Surrogate-model predictions

a film of CuPd(110) on RuO<sub>2</sub>(110) was studied in ML-predicted r²SCAN+rVV10 (remark: this method has passed no lab check, and failed one on pairs that react), where its interfacial work of separation equals 1.79 J m⁻².
Cu<sub>2</sub>WS<sub>4</sub>(001) on top of NaLuS<sub>2</sub>(10-14) was studied in ML-predicted r²SCAN+rVV10, where its interfacial work of separation equals 0.42 J m⁻².
FeNi<sub>3</sub>(100) on top of VP(10-10) was studied in ML-predicted r²SCAN+rVV10, where its interfacial work of separation equals 3.74 J m⁻².
FeAl<sub>3</sub>Si<sub>2</sub>(110) on top of TiSb<sub>2</sub>(112) was studied in ML-predicted r²SCAN+rVV10, where its interfacial work of separation equals 1.66 J m⁻².
Ga<sub>2</sub>Te<sub>5</sub>(101) on top of Cu<sub>2</sub>SnS<sub>3</sub>(010) was studied in ML-predicted r²SCAN+rVV10, where its interfacial work of separation equals 0.89 J m⁻².
Zn(0001) on top of Ir(110) was studied in ML-predicted r²SCAN+rVV10, where its interfacial work of separation equals 4.12 J m⁻².
TiSi(110) on top of TaAs(103) was studied in ML-predicted r²SCAN+rVV10, where its interfacial work of separation equals 2.33 J m⁻².
HfC(100) on top of Be(0001) was studied in ML-predicted r²SCAN+rVV10, where its interfacial work of separation equals 2.05 J m⁻².
Ti<sub>3</sub>AlN(110) on top of TiSi<sub>2</sub>(001) [Fddd] was studied in ML-predicted r²SCAN+rVV10, where its interfacial work of separation equals 3.99 J m⁻².
a film of Pt<sub>3</sub>Sn(111) on V<sub>2</sub>C(110) was studied in ML-predicted r²SCAN+rVV10 (remark: this method has passed no lab check, and failed one on pairs that react), where its interfacial work of separation equals 3.96 J m⁻².
Within ML-predicted r²SCAN+rVV10, NbAs(001) on top of K<sub>2</sub>Se<sub>3</sub>(010) (remark: this method failed a lab check: work of separation) is found to have an interfacial work of separation of 3.02 J m⁻².
AcH<sub>2</sub>(110) on top of LaYO<sub>3</sub>(110) was studied in ML-predicted r²SCAN+rVV10 (remark: this method failed a lab check: work of separation), where its interfacial work of separation equals 1.16 J m⁻².